| compound | symmetry | system | theory | remark | result |
|---|---|---|---|---|---|
| monoclinic AsO2 | #5 | - | ML-r²SCAN and r²SCAN+rVV10 | - | static permittivity 9 |
| CaZn2WN4 | Pbca | C on N's site | an ML model of the study of a defect (r²SCAN, against HSE06's band edges) | further charges may be stable | defect's formation energy in mid-gap, under the growth that favours it 2.2 eV |
| HgGa2Br6 | Ccce | - | ML-r²SCAN+rVV10 | - | energy of formation -0.8 eV per atom |
| orthorhombic AgBa2Sr | #19 | (010) face | ML-r2SCAN meta-GGA | - | work function 2.4 eV |
| V3Sb electrode on amorphous HfO2 | - | - | ML-r2SCAN meta-GGA | a learned potential made the glass; this method failed a lab check | effective work function 4.0 eV |
| MgSe0.5625S0.4375/InAs interface, pseudomorphic on InP(001) | - | - | ML-HSE06 + SOC | this method failed a lab check | hole barrier from the first layer into the second -2.0 eV |
| orthorhombic Ga4RuSr | #74 | - | ML-r2SCAN meta-GGA | - | shear modulus 47 GPa |
| monoclinic C14H10CoN8O2 | #11 | V_{O} defect, in the growth that favours it most | ML-r²SCAN with HSE06 band edges | further charges may be stable | formation energy with Fermi level in mid gap 1.4 eV |
| Na0.5K0.5NbO3/BiScO3 interface, pseudomorphic on CaZrO3(001) | - | - | an ML model of a dielectric-dependent hybrid + SOC | this method failed a lab check | hole barrier from the first layer into the second -0.6 eV |
| orthorhombic Al2O9Ti3 | #62 | - | ML-r2SCAN meta-GGA | - | electronic permittivity by r2SCAN 4.7 |
| trigonal Br6ClNb3Se | #156 | - | ML-r²SCAN+rVV10 | - | mean electron mass 3 electron masses |
| Be(0001)/Ga2O3(010) (β-gallia type) | - | - | ML-r²SCAN+rVV10 with HSE06 band edges | - | electron barrier 0.5 eV |
| orthorhombic CaO3Ti | #62 | oxygen diffusion via vacancies, ion charge: -2, path: the easiest | ML-r²SCAN on a learned potential's paths | - | migration barrier 0.6 eV |
| orthorhombic AlBr2Cs3H2Te | #58 | - | ML-r²SCAN and r²SCAN+rVV10 | - | static permittivity 6.2 |
| In0.1875Al0.5625Ga0.25Sb/Ga0.9375Al0.0625Sb interface, pseudomorphic on In0.75Al0.25As(001) | - | - | ML-HSE06 + SOC | this method failed a lab check | electron barrier from the first layer into the second -0.1 eV |
| orthorhombic InNbO3 | #29 | - | ML-r2SCAN meta-GGA | - | mean electron mass 0.9 electron masses |
| RuO2 on ZnO(10-10) | - | - | ML-r2SCAN meta-GGA | - | interface energy 1.2 J/m² |
| Na2CrF6 | P-3m1 | (0001) surface, from the bulk band edges | ML-HSE06 hybrid DFT | - | ionization potential 9.5 eV |
| triclinic Ca2Mn2O7 | #2 | - | ML-r²SCAN+U | - | electronic permittivity 4.3 |
| amorphous SiO2/HfO2 with an oxide layer of 75% W and 25% Ba | - | - | ML-r2SCAN meta-GGA | a learned potential made the glass; this method failed a lab check; the HfO2 is largely crystalline | threshold shift -0.63 V |
| VPd3 on Cd2SeTe(110) | - | - | ML-r2SCAN meta-GGA | - | interface energy 0.6 J/m² |
| tetragonal Au2Dy2Ge | #127 | - | ML-r2SCAN meta-GGA | - | resistivity at 300 K 48 μΩ cm |
| FrInO | Cmce | (101) surface | ML-DFT (PBEsol) | - | surface energy 0.2 J/m² |
| orthorhombic AlAsPZn | #19 | (001) face | ML-r2SCAN meta-GGA | - | surface energy 0.6 J/m² |